About these data: all values are estimated by a machine-learned model of the named method and are neither calculated nor measured. Some random noise has been added.

Going by surrogate r2SCAN, the segregation energy per dopant atom for the amorphous La2O3/Si(001) heterointerface hosting an extra Zr atom between lattice sites (remark: an idealized interface; a learned potential made the glass) should be -0.61 eV.
What does surrogate r2SCAN give for the bulk-to-interface segregation energy of an interface between YSi (CrB type) and SiGe(110) containing an interstitial C atom (remark: an idealized interface)? -2.0 eV.
If you need the pair binding strength (energy by which the neutral pair lies below its separate neutral constituents) for Cu at an interstitial site immediately neighbouring a single W atom replacing In in InGaAs2 (P-4m2), surrogate HSE06 gives 0.2 eV.
In surrogate HSE06, the neutral complex binding energy associated with Sc substituting for Ge directly beside a single N interstitial in SiGe, ordered as zinc blende (the real alloy is random) is 2.5 eV.
Based on surrogate r2SCAN, the interfacial work of separation for Ta(110)/MgAl2O4(001) (spinel structure) with H at 3.1 atoms per nm² between film and substrate (remark: not checked against measurements) is estimated at 0.7 J/m2.
The predicted pair binding energy for a single Re atom replacing Si and a single Ta atom replacing Ge on neighbouring sites in SiGe, ordered as zinc blende (the real alloy is random) (remark: all defects neutral), using surrogate HSE06, is 2.2 eV.
In this work, the work of separation (relaxed, with the impurity staying on whichever surface gives the lower energy) for the Al3Sc(111)/α-cristobalite-type SiO2(001) interface after the addition of N at 9.7 atoms per nm² (remark: not checked against measurements) at the surrogate r2SCAN level is about 2.71 J/m².
The predicted interstitial trapping energy (energy before capture minus energy after, neutral charge states throughout) for one Co atom in an interstitial position held at the S2V cluster in germanium, using surrogate HSE06, is 2.5 eV.
For the relaxed interfacial work of separation of a film of Au(111) on O-ended PtCoO2(0001) (delafossite structure) with F at 0.14 monolayer coverage at the interface (remark: this method has passed no lab check, and failed one on pairs that react), surrogate r2SCAN+rVV10 yields about 0.9 J/m2.
The surrogate r2SCAN number for the best-site segregation energy of In at a site normally held by Si at the plane of contact between CrGe and Si(111) (remark: an idealized interface) is -1.4 eV.
Note on a defect pair in SiGe, ordered as zinc blende (the real alloy is random) with Na at an interstitial site next to a single P atom replacing Si: defect-pair binding energy (all species neutral, positive for attraction) with surrogate HSE06 is 0.8 eV.
Surrogate r2SCAN puts the energy of segregation (dopant at the optimal interface site minus dopant in the semiconductor) for the V3Ge/Ge(110) heterointerface hosting a single Pd interstitial (remark: an idealized interface) at -2.1 eV.
The predicted trap binding energy (last interstitial only, all species neutral, positive if trapped) for the vacancy-centred ZnV cluster in Ge with Mo at an interstitial site attached, using surrogate HSE06, is about 2.8 eV.
The surrogate r2SCAN+rVV10 number for the relaxed work of separation (impurity left on the energetically preferred surface) of Cr(110) deposited over 9.2 atoms of Mg per square nanometre on Ta2C(01-11) (anti-CdI2 structure) (remark: this method has passed no lab check, and failed one on pairs that react) is about 1.98 J/m².
We consider the F-on-Te substitution paired with W at a site normally held by Zn at nearest-neighbour distance in ZnTe (remark: all defects neutral), for which the surrogate HSE06 defect-defect binding energy is 0.6 eV.
Density functional theory with surrogate HSE06 puts the binding energy for a single Ti interstitial immediately neighbouring N on the O sublattice in rock-salt MgO (remark: all defects neutral) at 5.1 eV.
